Estimated by a model fitted to DFT

film of B2 ErMg(110) on FeB-type ZrGe(010) by ML-predicted r²SCAN+rVV10 => separation work 2.4 J/m^2